These notes report only estimates from a machine-learned model of what the named methods would give, not calculations or measurements. Some random noise has been added.

With exchange and correlation described by ML-estimated r2SCAN, the segregation energy (final minus initial energy as the dopant leaves the semiconductor interior for the best interface site) for Te at a site normally held by Si in the interfacial region of ZrCr2/Si(001) (remark: an idealized interface) is -1.6 eV.
If ML-estimated HSE06 is used for a defect pair in SiGe, ordered as zinc blende (the real alloy is random) with a single vanadium atom replacing Ge next to the La_Si substitutional defect, the resulting binding energy (neutral pair relative to its separate neutral parts, positive if bound) is 2.9 eV.
Checked the ML-estimated r2SCAN+rVV10 film-substrate work of separation (including relaxation, with the impurity remaining on the surface where it is more stable) for an overlayer of Ni(111) on HfO2(001) (baddeleyite structure) with O at a coverage of 0.60 ML at the buried interface (remark: this method failed a lab check: a work of adhesion's change between two substrates) and got 0.5 J/m2.
Here the neutral-pair binding energy (positive when the pair is more stable than its separate neutral parts) for the Li_i defect as a nearest neighbour of a single Y atom replacing Ga in crystalline InGaZnO4, with Ga and Zn ordered in rows is given by ML-estimated HSE06 as about 0.8 eV.
Entry for SiGe containing Zr on the Ge sublattice and a single Pt interstitial as nearest neighbours (remark: all defects neutral): ML-estimated HSE06 defect-pair binding energy = 3.0 eV.
The ML-estimated r2SCAN number for the segregation energy (dopant energy at the best interface site minus that inside the semiconductor) of the Yb/Si(111) interface with Mo at an interstitial site (remark: an idealized interface) is -1.5 eV.
Turning to an extra Nb atom between lattice sites adjacent to Na at a site normally held by Si in SiGe, ordered as zinc blende (the real alloy is random) (remark: all defects neutral), the ML-estimated HSE06 binding energy amounts to about 2.47 eV.
The ML-estimated r2SCAN value of the best-site segregation energy for an interstitial Ta atom at the junction of Ni3Ge (Cu3Au type) and Si(110) (remark: an idealized interface) is -3.0 eV.
Q: What is the ML-estimated r2SCAN work of separation (relaxed separated slabs minus the joined interface, per unit area, with the impurity on its preferred side) for Pt(111) on ZrO2(001) (baddeleyite structure) with 6.5e14 H atoms per square centimetre trapped beneath the film (remark: not checked against measurements)? A: 0.58 J/m2.
The dopant segregation energy (best interface site relative to the semiconductor interior, negative if the interface is preferred) obtained with ML-estimated r2SCAN for a substitutional Sn atom at the buried interface of AuSn-covered Si(001) (remark: an idealized interface) is -0.4 eV.
In the ML-estimated HSE06 description of Ti occupying one Ga site and interstitial C in adjacent positions in the zinc-blende GaSb lattice (remark: all defects neutral), the pair binding energy is about 2.64 eV.
